Predictions of a model fitted to DFT for possibly hypothetical materials:

| formula | symmetry | method | remark | result |
|---|---|---|---|---|
| PbTiO3/CaZrO3 interface grown on BaSn0.25Ti0.75O3(001) | - | an ML model of a dielectric-dependent hybrid+SOC | this method failed a lab check | valence-band offset (PbTiO3 minus CaZrO3) 1.5 eV |
| amorphous As95La5 oxide | - | ML-r2SCAN meta-GGA | a learned potential made the glass | formation energy per atom -1.9 eV atom⁻¹ |
| InAs/In0.25Al0.75Sb0.8125P0.1875 interface grown on In0.25Ga0.75As(001) | - | ML-HSE06+SOC | this method failed a lab check | valence-band offset (InAs minus In0.25Al0.75Sb0.8125P0.1875) -0.3 eV |
| Pb2SiSe4 | P21/c | ML-r2SCAN+rVV10 | - | electron effective mass 0.6 m_0 |